Surrogate-model predictions (not first-principles results).

With ML-HSE06, we obtain for Sn₂₄CuTiSi₃₂P₆ (space group P-3m1, No. 164) an estimated band gap of 0.0 eV. Calculations on amorphous Te56La29Sr15 oxide with ML-r²SCAN (remark: a learned potential made the glass) yield an E_form of -2.2 eV atom⁻¹. With ML-rev-vdW-DF2, we obtain for V₂ScAgTe₄ (space group R3m, No. 160) a ΔHf of -0.5 eV atom⁻¹. Calculations on NiCu₃F₂(OH)₆ in bilayer form with ML-r²SCAN+rVV10 (remark: this method failed a lab check) yield a work of separation W_sep of 0.83 J/m². Calculations on BiZr₃Te (001) (space group P4/nmm, No. 129) with ML-r²SCAN+rVV10 yield an E_vac − EF of 4.2 eV. Calculations on cadmium sulfide (10-10) covered by TaIr₃ with ML-r²SCAN with HSE06 band edges (remark: this method failed a lab check) yield an Ec − EF at the interface of 0.2 eV. With ML-r²SCAN+rVV10, we obtain for Cs2CaCeSe4 (space group P-1) a ΔHf of -1.9 eV atom⁻¹. With ML-r²SCAN+rVV10 with HSE06 band edges, we obtain for Pnma strontium stannate (010)/P6₃/mmc lithium phosphide (0001) a VBO (film − the substrate) of -2.8 eV.